Y<sub>3</sub>TiO<sub>6</sub> in P-1, #2, Y-site vacancy
functional: ML-HSE06 hybrid DFT
remark: further charges may be stable
transition level ε(1+/0) measured from the VBM: 0.6 eV

BaNiN in Pnma, #62
functional: ML-r2SCAN meta-GGA
plasma energy: 2.4 eV

NdN in Fm-3m, #225, (110) slab
functional: ML-r2SCAN meta-GGA
E<sub>vac</sub> − E<sub>F</sub>: 2.7 eV

Si<sub>0.2</sub>As<sub>0.41</sub>S<sub>0.39</sub> glass
functional: an ML model of a learned potential
mass per unit volume: 2.8 g cm⁻³

interface between Al<sub>3</sub>Sc(111) and fluorite-structured CoSi<sub>2</sub>(111)
functional: ML-r2SCAN+rVV10
remark: this method failed a lab check
separation work: 2.8 J/m2

Ba<sub>2</sub>ZrO<sub>4</sub>(001) contacted by PtGe(101)
functional: ML-r2SCAN+rVV10 with HSE06 band edges
remark: this method failed a lab check
Schottky barrier Φ<sub>n</sub>: 1.6 eV

Te<sub>0.62</sub>Zr<sub>0.21</sub>Sc<sub>0.17</sub>O<sub>1.915</sub> glass
functional: ML-r2SCAN meta-GGA
remark: a learned potential made the glass
low-frequency dielectric constant: 18

ScAl<sub>2</sub>Pt in Cmcm, #63, (130) slab
functional: ML-r2SCAN meta-GGA
E<sub>vac</sub> − E<sub>F</sub>: 4.1 eV

Zn<sub>0.5</sub>Mg<sub>0.5</sub>S<sub>0.0625</sub>Se<sub>0.9375</sub>/Zn<sub>0.3125</sub>Mg<sub>0.6875</sub>S<sub>0.5</sub>Se<sub>0.5</sub> grown on AlAs<sub>0.5</sub>P<sub>0.5</sub>(110)
functional: ML-HSE06 with spin–orbit coupling
remark: this method failed a lab check
conduction-band edge of Zn<sub>0.3125</sub>Mg<sub>0.6875</sub>S<sub>0.5</sub>Se<sub>0.5</sub> above that of Zn<sub>0.5</sub>Mg<sub>0.5</sub>S<sub>0.0625</sub>Se<sub>0.9375</sub>: 0.1 eV

Sc(0001)/1L-PtTe<sub>2</sub> contact
functional: ML-r2SCAN+rVV10 with HSE06 band edges
remark: this method failed a lab check
Schottky barrier Φ<sub>n</sub>: 1.0 eV

HfGe in F-43m, #216
functional: ML-HSEsol
ion-clamped dielectric constant: 15

La2ZrTi2O9 in Pnma
functional: ML-r2SCAN meta-GGA
clamped-ion permittivity ε<sub>∞</sub> computed with the r2SCAN functional: 5.3

InPSb (43.75% Sb)/InAlAs (43.75% In) grown on InP(001)
functional: ML-HSE06 with spin–orbit coupling
remark: this method failed a lab check
conduction-band edge of In<sub>0.4375</sub>Al<sub>0.5625</sub>As above that of InP<sub>0.5625</sub>Sb<sub>0.4375</sub>: 0.3 eV

PbTe(111)/Ba<sub>2</sub>HfS<sub>4</sub>(110) junction
functional: ML-r2SCAN+rVV10 with HSE06 band edges
valence-band edge of PbTe above that of Ba<sub>2</sub>HfS<sub>4</sub>: 1.5 eV

F-43m GaSb(110) on F-43m BN(100), fit 2
functional: ML-r2SCAN+rVV10 with HSE06 band edges
valence-band edge of GaSb above that of BN: 2.2 eV

PdSb<sub>2</sub>(100) on CaMg<sub>2</sub>As<sub>2</sub>(0001), fit 2
functional: ML-r2SCAN+rVV10
remark: this method failed a lab check
ideal work of separation (W<sub>sep</sub>): 0.7 J/m2

(In,Nd)O<sub>x</sub>-inserted amorphous SiO<sub>2</sub>/HfO<sub>2</sub> (inserted cations: 50% In, 50% Nd)
functional: ML-r2SCAN meta-GGA
remark: a learned potential made the glass; this method failed a lab check; the HfO2 is largely crystalline
V<sub>t</sub> shift: -0.38 V

Au<sub>7</sub>GeTeSb<sub>7</sub>F<sub>48</sub> in P1, #1
functional: ML-HSE06 hybrid DFT
estimated band gap E<sub>g</sub>: 1.8 eV

SnF<sub>3</sub>(100) contacted by PdTe(10-10)
functional: ML-r2SCAN+rVV10 with HSE06 band edges
remark: this method failed a lab check
Schottky barrier Φ<sub>n</sub>: 1.5 eV

SiGe (46.875% Ge)/SiGe (40.625% Ge) grown on Si(001)
functional: ML-HSE06 with spin–orbit coupling
remark: this method failed a lab check
conduction-band edge of Si<sub>0.59375</sub>Ge<sub>0.40625</sub> above that of Si<sub>0.53125</sub>Ge<sub>0.46875</sub>: 0.0 eV

Ca<sub>3</sub>BN<sub>3</sub>(110) on ZrS<sub>3</sub>(001)
functional: ML-r2SCAN+rVV10
remark: this method failed a lab check
ideal work of separation (W<sub>sep</sub>): 0.7 J/m2

Cd<sub>4</sub>Se<sub>3</sub>S in Pmm2, #25, Se on the Cd site
functional: ML-r2SCAN+rVV10 with HSE06 band edges
remark: further charges may be stable
transition level ε(1+/0) measured from the VBM: 0.5 eV

AuSi3 in C2/m, (001) surface
functional: ML-RPBE
ΔE_S (RPBE): -0.5 eV

6H-SiC(0001) covered by Gd<sub>3</sub>Si<sub>5</sub>
functional: ML-r2SCAN meta-GGA
interfacial energy per unit area (γ<sub>int</sub>): 1.7 J/m2